Learned estimates of DFT results for materials that may not exist:

## triclinic FeSb$_3$C$_8$N$_8$H$_{20}$F$_{24}$ in P1, no. 1
ML-r²SCAN+rVV10 results
predicted VBM–CBM gap: 2.13 eV

## Si$_{0.66}$La$_{0.26}$Ba$_{0.08}$O$_x$ glass
ML-r²SCAN results
remark: a learned potential made the glass
ε$_s$: 9.6

## amorphous Ge57B43 oxynitride with 41% N
ML-r²SCAN with HSE06's shift results
remark: a learned potential made the glass; this method failed a lab check
predicted Tauc gap energy E$_T$: 3.92 eV

## Al$_{0.64}$Y$_{0.22}$Si$_{0.14}$O$_x$ glass
ML-HSE results
remark: a learned potential made the glass
predicted band gap E$_g$ including band-tail states: 5.40 eV

## monoclinic Ca$_2$SnON$_2$(130) surface in Cm, no. 8
ML-r²SCAN+U results
IP: 3.78 eV

## junction between Ga$_{0.375}$In$_{0.625}$As and Al$_{0.75}$In$_{0.25}$P on In$_{0.0625}$Ga$_{0.9375}$As(001)
ML-HSE06 with spin–orbit coupling results
remark: this method failed a lab check
ΔE$_v$ (first layer relative to the second layer): 0.98 eV

## Hf$_{0.55}$Zr$_{0.3}$P$_{0.15}$O$_x$ glass
ML-r²SCAN results
remark: a learned potential made the glass
ε$_s$: 16.9

## IrSbS in Pbca, Sb vacancy
ML-HSE results
remark: further charges may be stable
(-1/0) CTL above the VBM: 1.06 eV

## junction between KTaO$_3$ and SrGe$_{0.25}$Zr$_{0.75}$O$_3$ on KTaO$_3$(001)
an ML model of a dielectric-dependent hybrid with spin–orbit coupling results
remark: this method failed a lab check
ΔE$_c$ (second layer relative to the first layer): 2.23 eV

## amorphous Ta37P31B16Ca16 oxynitride with 23% N
ML-r²SCAN+rVV10 results
remark: a learned potential made the glass
dens.: 5.10 g cm⁻³

## monoclinic Zn$_4$Ta$_2$O$_9$(310) surface in C2/c, no. 15
ML-r²SCAN results
IP: 6.89 eV

## ScYLaO$_x$ glass (Sc:Y:La = 60:33:7)
ML-HSE results
remark: a learned potential made the glass
predicted band gap E$_g$ including band-tail states: 4.98 eV